Approximate values from a learned model for real and hypothetical materials

ML-r2SCAN gives silicon(110) contacted by dicobalt silicide, with Zr segregation an interface energy of 0.14 J/m². ML-HSE06 + spin-orbit coupling predicts that an In0.625Ga0.375As0.875P0.125/AlAs1−xSbx (x = 0.1875) heterostructure, pseudomorphic on GaP(110) (remark: this method failed a lab check) has a conduction band step from In0.625Ga0.375As0.875P0.125 to AlAs0.8125Sb0.1875 of 0.08 eV. ML-HSE06 predicts that the Pd-Ag-La compound Pd4AgLa (P2_1/m) has a predicted energy gap of 0.00 eV. an ML model of a learned potential gives amorphous Al/Ti-doped SiO2 (8 cation % Al and 6 cation % Ti) a density ρ of 2.20 g cm⁻³.